These calculated values have been blurred a little, so none is exact

At the approximate r2SCAN level, vacancy-mediated Ca_Mg (V_Mg partner), q = -2 in MgO (rock-salt) shows a rate-limiting migration barrier (in all three dimensions) of 2.42 eV.

At the approximate HSE06 level, Sb(i) in charge state +5 in GeO2 (space group P42/mnm) (rutile) shows a migration barrier (along [0 1 0]) of 2.24 eV.